Estimated by a model fitted to DFT

According to ML-estimated r²SCAN+rVV10, P63/mmc Co(0001) on Fd-3m C(100) (remark: this method failed a lab check: work of separation) has a work of separation of 5.3 J/m².